Machine-learning estimates, not calculations

surrogate r2SCAN+rVV10 gives C15 HfMo2(110) on top of chalcopyrite AgAlTe2(110) (remark: this method failed a lab check: work of separation) a work of separation of 2.49 J/m².
surrogate r2SCAN+rVV10 predicts that Fm-3m VH2(111) on Fm-3m YH2(111) has a work of separation of 1.79 J/m².